Rough figures, taken from calculations and perturbed at random

Compound; Case; Theory; Migration barrier (in all three dimensions) [eV]
zinc-blende indium phosphide; migration of the Al_In–V_In pair, q = -3; approximate r2SCAN; 2.51